Within an ML model of a dielectric-dependent hybrid + SOC, the Ba0.5Sr0.5TiO3–KTaO3 heterointerface grown on BaTiO3(001) (remark: this method failed a lab check) is found to have a band offset VBM(Ba0.5Sr0.5TiO3) − VBM(KTaO3) of 0.41 eV. the KNbO3–Sr0.5Pb0.5Zr0.25Ti0.75O3 heterointerface grown on Ba0.5Pb0.5Zr0.5Sn0.5O3(001) was studied in an ML model of a dielectric-dependent hybrid + SOC (remark: this method failed a lab check), where its band offset VBM(KNbO3) − VBM(Sr0.5Pb0.5Zr0.25Ti0.75O3) equals -0.36 eV. Within an ML model of a dielectric-dependent hybrid + SOC, the La0.5Y0.5Sc0.75Lu0.25O3–SrTiO3 heterointerface grown on SrTiO3(001) (remark: this method failed a lab check) is found to have a band offset VBM(La0.5Y0.5Sc0.75Lu0.25O3) − VBM(SrTiO3) of 0.03 eV. Within an ML model of a dielectric-dependent hybrid + SOC, the β-Al1.5Ga0.5O3–β-In0.25Ga1.75O3 heterointerface grown on β-Al0.25In0.25Ga1.5O3(001) (remark: this method failed a lab check) is found to have a band offset VBM(β-Al1.5Ga0.5O3) − VBM(β-In0.25Ga1.75O3) of -0.25 eV. Within an ML model of a dielectric-dependent hybrid + SOC, Ba0.5Sr0.5HfO3/KTaO3 on Y0.5Bi0.5Sc0.25Lu0.75O3(001) (remark: this method failed a lab check) is found to have a band offset VBM(Ba0.5Sr0.5HfO3) − VBM(KTaO3) of -0.36 eV. the Ba0.5Ca0.5HfO3–BaHf0.5Sn0.5O3 heterointerface grown on LaInO3(001) was studied in an ML model of a dielectric-dependent hybrid + SOC (remark: this method failed a lab check), where its band offset VBM(Ba0.5Ca0.5HfO3) − VBM(BaHf0.5Sn0.5O3) equals 0.03 eV. the LaGaO3–PbSn0.5Ti0.5O3 heterointerface grown on SrTiO3(001) was studied in an ML model of a dielectric-dependent hybrid + SOC (remark: this method failed a lab check), where its band offset VBM(LaGaO3) − VBM(PbSn0.5Ti0.5O3) equals -1.00 eV. the BaZr0.25Ge0.75O3–LaGa0.25Sc0.75O3 heterointerface grown on PbHf0.25Ti0.75O3(001) was studied in an ML model of a dielectric-dependent hybrid + SOC (remark: this method failed a lab check), where its band offset VBM(BaZr0.25Ge0.75O3) − VBM(LaGa0.25Sc0.75O3) equals -0.18 eV.